Estimated by a model fitted to DFT

At the estimated r2SCAN+rVV10 level, tetragonal NbTe₄ (100) on top of tetragonal CuAlSe₂ (110) (remark: this method failed a lab check: work of separation) shows a work per unit area to separate the interface into two free surfaces of 0.3 J/m2.
According to estimated r2SCAN+rVV10, Ti (0001) on a sinoite-structured Si₂N₂O (110) substrate (remark: this method failed its lab check) has a reversible work per unit area to separate the interface into two free surfaces of 3.1 J/m2.
According to estimated r2SCAN+rVV10, β-Ta₂N (112̄1̄) on top of tetragonal AgInSe₂ (110) (remark: this method failed a lab check: work of separation) has a work per unit area to separate the interface into two free surfaces of 2.1 J/m2.
According to estimated r2SCAN+rVV10, cubic GaSb (100) on top of rhombohedral Ca₂PI (101̄4) has a work per unit area to separate the interface into two free surfaces of 0.9 J/m2.
At the estimated r2SCAN+rVV10 level, Pm-3m CoGa(110) on Fmmm Cs2P3(001) (remark: this method failed a lab check: work of separation) shows a work per unit area to separate the interface into two free surfaces of 0.4 J/m2.
According to estimated r2SCAN+rVV10, Cmc21 HfGeTe4(010) on I-42d ZnGeAs2(110) has a work per unit area to separate the interface into two free surfaces of 0.3 J/m2.
According to estimated r2SCAN+rVV10, C2/m CoGe(110) on Fm-3m Rh(111) has a work per unit area to separate the interface into two free surfaces of 4 J/m2.
At the estimated r2SCAN+rVV10 level, hexagonal Co (0001) on top of CsCl-type NdZn (110) shows a work per unit area to separate the interface into two free surfaces of 3.1 J/m2.
According to estimated r2SCAN+rVV10, cubic TiRu (100) on top of cubic V₃Ge (100) has a work per unit area to separate the interface into two free surfaces of 4.9 J/m2.
At the estimated r2SCAN+rVV10 level, monoclinic ZrTe₃ (001) on top of tetragonal InGaAs₂ (001) [zincblende (100)] (remark: this method failed a lab check: work of separation) shows a work per unit area to separate the interface into two free surfaces of 0.4 J/m2.
At the estimated r2SCAN+rVV10 level, orthorhombic MgSiN₂ (010) on top of perovskite GdScO₃ (110) shows a work per unit area to separate the interface into two free surfaces of 2.4 J/m2.
At the estimated r2SCAN+rVV10 level, R-3m PdCoO2(01-12) on Pm-3m ErMg(110) shows a work per unit area to separate the interface into two free surfaces of 3.9 J/m2.
According to estimated r2SCAN+rVV10, orthorhombic Ru₂Si (100) on top of fcc Pb (110) has a work per unit area to separate the interface into two free surfaces of 2.7 J/m2.
According to estimated r2SCAN+rVV10, β-W (110) on top of trigonal Ti₃O (101̄1) has a work per unit area to separate the interface into two free surfaces of 4.8 J/m2.